ML estimates.

When Tm4AgSbS7 (P21) (temperature: 300) is calculated with ML-DFT (r2SCAN), the isotopically pure average lattice thermal conductivity at 300 K (r2SCAN, BTE) is 0.87 W/m·K.
We ran ML-r2SCAN+rVV10 with HSE06 band edges on 1L-phosphorene in contact with ZrSiSe (remark: this method failed a lab check) and found that its electron injection barrier is 0.95 eV.
We ran ML-DFT (r2SCAN) on amorphous Si<sub>0.43</sub>Sr<sub>0.35</sub>Al<sub>0.22</sub>O<sub>0.95</sub>N<sub>0.39</sub> (remark: a learned potential made the glass) and found that its predicted E<sub>g</sub> including tail states is 3.10 eV.
When Ti<sub>3</sub>Al(10-10) covered by NbAs<sub>2</sub>(001) is calculated with ML-r2SCAN+rVV10 (remark: this method failed a lab check), the work of separation is 4.05 J/m2.
We ran ML-r2SCAN+rVV10 with HSE06 band edges on Ag(111) on ZnTiO<sub>3</sub>(10−14) and found that its electron injection barrier is 1.28 eV.
When Na<sub>3</sub>K<sub>3</sub>MnCl<sub>8</sub> (R-3m) is calculated with ML-r2SCAN+U+rVV10, the valence-band hole effective mass is 8.7 m_e.
We ran ML-DFT (r2SCAN) on the KHRe<sub>2</sub>O<sub>7</sub>(11-1) surface (P2<sub>1</sub>/c) and found that its IP is 7.77 eV.
When ZrNiAl (Pnma) is calculated with ML-DFT (r2SCAN), the Drude plasma frequency is 3.25 eV.
We ran ML-DD-RSH-CAM on a lithium substitutional on calcium in CaMg<sub>2</sub>As<sub>2</sub> (P-3m1) (remark: further charges may be stable) and found that its transition level ε(0/1-) measured from the VBM is 0.01 eV.
We ran ML-hybrid DFT (HSE06) on Mg<sub>4</sub>MnCd<sub>2</sub>Te<sub>6</sub>S (I-4) and found that its high-frequency dielectric constant ε<sub>∞</sub> is 5.58.
When In0.25Ga0.75Sb/In0.3125Al0.6875Sb on Zn0.125Cd0.875Se(001) is calculated with ML-HSE06 + spin-orbit coupling (remark: this method failed a lab check), the band offset VBM(In<sub>0.25</sub>Ga<sub>0.75</sub>Sb) − VBM(In<sub>0.3125</sub>Al<sub>0.6875</sub>Sb) is 0.28 eV.
We ran ML-HSE06 + spin-orbit coupling on the GaAs/In<sub>0.1875</sub>Al<sub>0.8125</sub>As<sub>0.625</sub>P<sub>0.375</sub> heterojunction (substrate: InP(001)) (remark: this method failed a lab check) and found that its band offset CBM(In<sub>0.1875</sub>Al<sub>0.8125</sub>As<sub>0.625</sub>P<sub>0.375</sub>) − CBM(GaAs) is 0.36 eV.
When Ge<sub>13</sub>H<sub>8</sub>Cu<sub>2</sub>N<sub>2</sub>O<sub>5</sub> (C2/c) is calculated with ML-r2SCAN+rVV10, the valence-band hole effective mass is 1.83 m_e.
When the (001) surface of NbIBr3 (Immm) is calculated with ML-r2SCAN+rVV10, the IP is 6.28 eV.
We ran ML-HSE06 + spin-orbit coupling on the AlAsSb (18.75% Sb)/AlAsSb (75% Sb) heterojunction (substrate: GaAs(001)) (remark: this method failed a lab check) and found that its band offset VBM(AlAs<sub>0.8125</sub>Sb<sub>0.1875</sub>) − VBM(AlAs<sub>0.25</sub>Sb<sub>0.75</sub>) is -0.71 eV.
When CaF<sub>2</sub>(111) covered by trigonal Si<sub>3</sub>N<sub>4</sub>(10-10) is calculated with ML-r2SCAN+rVV10 (remark: this method failed a lab check), the work of separation is 1.63 J/m2.